Machine-learning estimates, not calculations

BaNb4O6(001) (P4/mmm)/lithium peroxide (10-10) (P6_3/mmc) junction
functional: ML-estimated r2SCAN+rVV10
remark: this method failed a lab check: work of separation
ideal work of separation: 0.97 J m-2

iron(110) in contact with Ta-terminated CuAl2-type ditantalum boride (001)
functional: ML-estimated r2SCAN+rVV10
remark: this method has passed no lab check, and failed one on pairs that react
ideal work of separation: 5.15 J m-2

Fm-3m La(100) on Fd-3m La2Zr2O7(110)
functional: ML-estimated r2SCAN+rVV10
remark: this method failed a lab check: work of separation
ideal work of separation: 1.48 J m-2

niobium-germanium(110) (Pm-3n)/HoHg(100) (Pm-3m) junction
functional: ML-estimated r2SCAN+rVV10
ideal work of separation: 3.32 J m-2

molybdenum disilicide (110) (I4/mmm)/beryllium(0001) (P6_3/mmc) junction
functional: ML-estimated r2SCAN+rVV10
ideal work of separation: 3.03 J m-2

YbHg(100) (Pm-3m)/ZrMo2(110) (Fd-3m) junction
functional: ML-estimated r2SCAN+rVV10
ideal work of separation: 2.81 J m-2

NbGa3(101) (I4/mmm)/dysprosium chloride (001) (Cmcm) junction
functional: ML-estimated r2SCAN+rVV10
remark: this method failed a lab check: work of separation
ideal work of separation: 0.63 J m-2

thorium(100) (Fm-3m)/magnesium oxide (100) (Fm-3m) junction
functional: ML-estimated r2SCAN+rVV10
remark: this method failed a lab check: work of separation
ideal work of separation: 0.7 J m-2

aluminum(110) (Fm-3m)/thulium(10-11) (P6_3/mmc) junction
functional: ML-estimated r2SCAN+rVV10
ideal work of separation: 2.67 J m-2

Im-3m Li(110) on Im-3m V(100)
functional: ML-estimated r2SCAN+rVV10
ideal work of separation: 1.92 J m-2

hafnium(10-11) (P6_3/mmc)/trititanium aluminide (20-21) (P6_3/mmc) junction
functional: ML-estimated r2SCAN+rVV10
ideal work of separation: 4.02 J m-2

Pm-3m TbZn(110) on I41md NbAs(101)
functional: ML-estimated r2SCAN+rVV10
ideal work of separation: 2.73 J m-2